Q: What does ML-r²SCAN with HSE06 band edges give for the Ta2Co/Si (111) metal-semiconductor junction (remark: this method failed a lab check)?
A: The electron Schottky barrier is 0.52 eV.

Task: estimate the ML-r²SCAN with HSE06 band edges result for the FeB4/CdS (000-1) metal-semiconductor junction (remark: this method failed a lab check).
Answer: electron Schottky barrier 0.22 eV

Q: What does ML-r²SCAN with HSE06 band edges give for the TiAl/AlN (10-10) metal-semiconductor junction (remark: this method failed a lab check)?
A: The electron Schottky barrier is 2.53 eV.

Q: What does ML-r²SCAN with HSE06 band edges give for the RhAs/CdSe (0001) metal-semiconductor junction (remark: this method failed a lab check)?
A: The electron Schottky barrier is 0.07 eV.

Q: What does ML-r²SCAN with HSE06 band edges give for the Er3Si5/6H-SiC (000-1) metal-semiconductor junction (remark: this method failed a lab check; 4f levels left out)?
A: The electron Schottky barrier is 1.74 eV.

Q: What does ML-r²SCAN with HSE06 band edges give for the Sc2Pt/SiGe (110) metal-semiconductor junction (remark: this method failed a lab check)?
A: The electron Schottky barrier is 0.49 eV.

Q: What does ML-r²SCAN with HSE06 band edges give for the ZrZn2/Si (100) metal-semiconductor junction, with Y segregation (remark: this method failed a lab check)?
A: The electron Schottky barrier is 0.21 eV.

Task: estimate the ML-r²SCAN with HSE06 band edges result for NbB2 on ZnO(0001) (remark: this method failed a lab check).
Answer: electron Schottky barrier -0.25 eV